Estimated by a model fitted to DFT

Calculations on Al(111)/LaGaO3(100) with ML-predicted r2SCAN+rVV10 (remark: this method failed a lab check: a work of adhesion's change between two substrates) yield a work of separation (WoS) of 1.36 J m-2. With ML-predicted r2SCAN+rVV10, we obtain for Fm-3m Mg2Si(110) on Pnma YScO3(001) a work of interfacial separation of 1.62 J m-2. With ML-predicted r2SCAN+rVV10, we obtain for a ZrB12(100)/NdSe(100) junction a work of interfacial separation of 2.12 J m-2. Calculations on a Mn2Au(001)/TaAs(101) junction with ML-predicted r2SCAN+rVV10 yield a work of interfacial separation of 3.26 J m-2. Calculations on a Ti2InN(0001)/NaCl(100) junction with ML-predicted r2SCAN+rVV10 (remark: this method failed a lab check: work of separation) yield a work of interfacial separation of 0.49 J m-2. With ML-predicted r2SCAN+rVV10, we obtain for a Dy(0001)/Li2Se(111) junction (remark: this method failed a lab check: work of separation) a work of interfacial separation of 0.8 J m-2. Calculations on a WC(10-10)/PtGeSe(010) junction with ML-predicted r2SCAN+rVV10 (remark: this method failed a lab check: work of separation) yield a work of interfacial separation of 1.25 J m-2. With ML-predicted r2SCAN+rVV10, we obtain for Pnma SrZrO3(010) on Fd-3m C(100) a work of interfacial separation of 2.83 J m-2. Calculations on a FeSn(0001)/Mo(110) junction with ML-predicted r2SCAN+rVV10 yield a work of interfacial separation of 4.54 J m-2. With ML-predicted r2SCAN+rVV10, we obtain for a Ta(100)/MgTi2O5(110) junction (remark: this method failed a lab check: work of separation) a work of interfacial separation of 2.31 J m-2. With ML-predicted r2SCAN+rVV10, we obtain for a CrO2(110)/Mo2C(010) junction a work of interfacial separation of 2.98 J m-2. With ML-predicted r2SCAN+rVV10, we obtain for a TaAs(101)/Zr5Te6(10-11) junction a work of interfacial separation of 1.49 J m-2. With ML-predicted r2SCAN+rVV10, we obtain for P63/mmc Ti2AlC(0001) on R-3m KYS2(10-11) (remark: this method failed a lab check: work of separation) a work of interfacial separation of 1.5 J m-2. Calculations on Cc Cu2GeS3(010) on R-3m CaCN2(01-12) with ML-predicted r2SCAN+rVV10 yield a work of interfacial separation of 0.96 J m-2. Calculations on P63/mmc Ti3Al(0001) on Pnnm PtGe2(010) with ML-predicted r2SCAN+rVV10 yield a work of interfacial separation of 3.24 J m-2. Calculations on a HfSe2(0001)/rhombohedral MoS2(0001) junction with ML-predicted r2SCAN+rVV10 yield a work of interfacial separation of 0.28 J m-2.